These calculated values have been blurred a little, so none is exact

approximate HSE06 gives Sn replacing an In atom paired with Zn at an In site in bixbyite In2O3 a transition level above valence band (+1/0) of 0.3 eV.
approximate HSE06 predicts that the Ge vacancy in the first coordination shell of one H atom in an interstitial position in rutile GeO2 (remark: the host may rearrange around v_Ge–H_i(+1); v_Ge–H_i can rearrange into a lower defect; v_Ge(0) can rearrange into a lower defect; the host may rearrange around v_Ge(0); v_Ge can rearrange into a lower defect) has a binding energy (positive if they attract) (v_Ge(0) + H_i(+1) → v_Ge–H_i(+1)) of 1.54 eV.
approximate HSE06 predicts that a complex of niobium on the hafnium site and the oxygen vacancy in monoclinic HfO2 has a binding energy for all-neutral constituents of 0.33 eV.
approximate HSE06 gives the Ga_Zr-La_Zr pair in monoclinic ZrO2 (remark: the host may rearrange around Ga_Zr–La_Zr(+1); a lower state of Ga_Zr–La_Zr(+1) may be missing; the host may rearrange around Ga_Zr(+1)) a pair binding energy (Ga_Zr(+1) + La_Zr(0) → Ga_Zr–La_Zr(+1)) of 1.49 eV.